Machine-learning estimates, not calculations

[ML-r2SCAN+rVV10] Pt₂Si (100)/Pt (111) junction: work of separation W_sep = 3.6 J m⁻²
[ML-r2SCAN+rVV10] NiSb (101̄1)/Rh (111) junction: work of separation W_sep = 3.1 J m⁻²
[ML-r2SCAN+rVV10] TaB₂ (101̄2)/CaHBr (001) junction (remark: this method failed a lab check: work of separation): work of separation W_sep = 0.5 J m⁻²
[ML-r2SCAN+rVV10] Fm-3m Al(110) on P-62m TaN(10-10): work of separation W_sep = 3.6 J m⁻²